Machine-learning estimates, not calculations

Within ML-r2SCAN, the interstitial Si atom carrying total charge -2 in HfO2 in Pca21 (polar orthorhombic) is found to have a migration enthalpy of 1.02 eV.